# Values estimated by a neural network for possibly hypothetical materials (not calculations)

Task: estimate the ML-r²SCAN result for Sc11Ga20NbO48 (F222).
Answer: G 87 GPa

Task: estimate the ML-r2SCAN+rVV10 with HSE06 band edges result for an I4_122 CdAs2 (110)/P6_3mc GaN (11-20) stack.
Answer: ΔE_v (CdAs2 relative to GaN) 1.43 eV

Q: What does ML-r2SCAN+rVV10 give for 68.4SiO2-28.3B2O3-3.3Li2O glass (mol%) (remark: a learned potential made the glass)?
A: The E_form is -2.78 eV atom⁻¹.

Q: What does ML-r²SCAN give for Mn5FeCo4Ni2Ru (#162)?
A: The formation energy per atom is -0.09 eV atom⁻¹.

Q: What does ML-r²SCAN give for SeW7 (Cmce)?
A: The B_0 is 147 GPa.

Task: estimate the ML-HSE06 result for Sn7GeO16 (#71).
Answer: predicted bandgap energy 2.79 eV

Task: estimate the ML-r²SCAN result for α-FeSi2 on AlAs (001).
Answer: interfacial energy 1.88 J m⁻²

Q: What does ML-r2SCAN+rVV10 give for Fm-3m LiF (100) on a Fm-3m PbS (100) substrate, lattice match 2 (remark: this method failed a lab check)?
A: The work of separation per unit area is 0.30 J m⁻².

Task: estimate the ML-r2SCAN+rVV10 result for C12H11ClN2O (#2).
Answer: hole effective mass m_p* 8.4 m_0

Task: estimate the ML-r²SCAN result for a (10-1)-oriented SnVO2 surface (#1).
Answer: vacuum work function 3.83 eV

Q: What does ML-r²SCAN give for SmNbOs2 (#123)?
A: The electrical resistivity at 300 K is 18.6 μΩ·cm.

Q: What does ML-r²SCAN give for YCa2B18 (#123)?
A: The G is 100 GPa.

Task: estimate the ML model of a dielectric-dependent hybrid + SOC result for the BiInO3/Ca0.5Ba0.5TiO3 heterojunction, coherently strained to (001)-oriented PbSn0.5Ti0.5O3 (remark: this method failed a lab check).
Answer: ΔE_v (BiInO3 relative to Ba0.5Ca0.5TiO3) 0.59 eV

Q: What does ML-r2SCAN+rVV10 give for BaErCuSe3 (#63) (at a temperature of 300 K)?
A: The isotopically pure κ_ph is 2.32 W/m-K.

Q: What does ML-r²SCAN give for a (001)-oriented AgGa2Al3 surface (#12)?
A: The surface energy is 0.66 J m⁻².

Q: What does ML-r²SCAN give for an Ir3Tc gate on a-Al2O3 (remark: a learned potential made the glass; this method failed a lab check)?
A: The metal gate effective work function is 4.84 eV.

Q: What does ML-r²SCAN give for HfCoCuIn (#156)?
A: The formation energy per atom is -0.17 eV atom⁻¹.

Task: estimate the ML-r²SCAN result for RbPt2S3 (#166) (at a temperature of 300 K).
Answer: isotopically pure κ_ph 2.89 W/m-K

Q: What does ML-r²SCAN give for a (100)-oriented InGa3N4 surface (#215)?
A: The IP is 5.19 eV.

Q: What does ML-r²SCAN give for W on 6H-SiC (0001)?
A: The interfacial energy is 2.50 J m⁻².

Q: What does an ML model of a dielectric-dependent hybrid + SOC give for the β-Ga1.5In0.5O3/β-Ga2O3 heterojunction, coherently strained to (010)-oriented β-Al2O3 (remark: this method failed a lab check)?
A: The ΔE_v (β-In0.5Ga1.5O3 relative to β-Ga2O3) is 0.15 eV.

Task: estimate the ML-r2SCAN on a learned potential's paths result for migration of the Te vacancy in HfTe3O8 (#206) (ion charge: 2, path: the easiest).
Answer: migration energy barrier 1.75 eV

Task: estimate the ML-r²SCAN result for TaAl (#63).
Answer: formation energy per atom -0.26 eV atom⁻¹

Task: estimate the ML-r2SCAN+U result for CaV2O6 (#12) (remark: without LO-TO splitting).
Answer: top zone-centre optical mode 978 cm-1